cubic LuMg(100)/β-BeO2H2(011), fit 3 / ML-r2SCAN+rVV10 with HSE06 band edges (remark: this method failed a lab check) / n-SBH 1.5 eV
fcc Pt(100)/orthorhombic Bi2SiO5(100) / ML-r2SCAN+rVV10 with HSE06 band edges (remark: this method failed a lab check) / n-SBH 1.5 eV
bcc Na(110)/orthorhombic Ag2GeS3(110) / ML-r2SCAN+rVV10 with HSE06 band edges (remark: this method failed a lab check) / n-SBH 0.1 eV
cubic Ni3Ge(100)/sulvanite-type Cu3VSe4(100) / ML-r2SCAN+rVV10 with HSE06 band edges (remark: this method failed a lab check) / n-SBH 0.6 eV
P-62m Pd2Ge(10-10) on Cmcm CaPtO3(010) / ML-r2SCAN+rVV10 with HSE06 band edges (remark: this method failed a lab check) / n-SBH 1.3 eV
cubic ScAs(100)/hexagonal CaIn2P2(0001) / ML-r2SCAN+rVV10 with HSE06 band edges (remark: this method failed a lab check) / n-SBH 1.1 eV
I4/mmm In(110) on Fm-3m RbF(100) / ML-r2SCAN+rVV10 with HSE06 band edges (remark: this method failed a lab check) / n-SBH 2.6 eV
Fm-3m DyH2(110) on Ibam Ba2ZnSb2(010) / ML-r2SCAN+rVV10 with HSE06 band edges (remark: this method failed a lab check; 4f levels left out) / n-SBH 0.0 eV
P63/mmc MnBi(10-11) on P42/nmc HfO2(101) / ML-r2SCAN+rVV10 with HSE06 band edges (remark: this method failed a lab check) / n-SBH 1.6 eV
fcc Ag(111)/trigonal SrGeTeO6(0001) / ML-r2SCAN+rVV10 with HSE06 band edges (remark: this method failed a lab check) / n-SBH 2.7 eV
hexagonal Sr(10-11)/tetragonal Cu2CdGeSe4(001) / ML-r2SCAN+rVV10 with HSE06 band edges (remark: this method failed a lab check) / n-SBH 0.3 eV
Pnma PtSi(100) on Fm-3m NiO(100) / ML-r2SCAN+rVV10 with HSE06 band edges (remark: this method failed a lab check) / n-SBH 2.3 eV
antifluorite Rh2P(100)/tetragonal Ba3In2O6(001) / ML-r2SCAN+rVV10 with HSE06 band edges (remark: this method failed a lab check) / n-SBH -0.2 eV
Pm-3m YAg(100) on R3c ZnSnO3(11-20) / ML-r2SCAN+rVV10 with HSE06 band edges (remark: this method failed a lab check) / n-SBH -0.5 eV
orthorhombic Cu2SnTe3(010)/tetragonal PrOCl(001) / ML-r2SCAN+rVV10 with HSE06 band edges (remark: this method failed a lab check; 4f levels left out) / n-SBH 2.7 eV
β-Mo2N(100)/rhombohedral MoS2(0001) / ML-r2SCAN+rVV10 with HSE06 band edges (remark: this method failed a lab check) / n-SBH 0.5 eV
D03 LaMg3(110)/cubic BaF2(111) / ML-r2SCAN+rVV10 with HSE06 band edges (remark: this method failed a lab check) / n-SBH 1.7 eV
cubic V3Sb(100)/tetragonal ZrO2(001), fit 2 / ML-r2SCAN+rVV10 with HSE06 band edges (remark: this method failed a lab check) / n-SBH 1.2 eV
anti-ThCr2Si2-type La2BiO2(101)/monoclinic ZrS3(001) / ML-r2SCAN+rVV10 with HSE06 band edges (remark: this method failed a lab check) / n-SBH 0.3 eV
P63/mmc V2GaC(0001) on Imma Zn2SnO4(001) [spinel (100)] / ML-r2SCAN+rVV10 with HSE06 band edges (remark: this method failed a lab check) / n-SBH -0.1 eV
tetragonal Sr2Nb5O9(001)/L-Mg2NF(001) / ML-r2SCAN+rVV10 with HSE06 band edges (remark: this method failed a lab check) / n-SBH 1.3 eV
P63/mmc Pt2B(10-10) on P63/m Si3N4(0001) / ML-r2SCAN+rVV10 with HSE06 band edges (remark: this method failed a lab check) / n-SBH 4.5 eV
hexagonal WC(10-10)/trirutile MgSb2O6(100) / ML-r2SCAN+rVV10 with HSE06 band edges (remark: this method failed a lab check) / n-SBH 0.0 eV
pyrite-type PdAs2(110)/tetragonal BPO4(100) / ML-r2SCAN+rVV10 with HSE06 band edges (remark: this method failed a lab check) / n-SBH 2.8 eV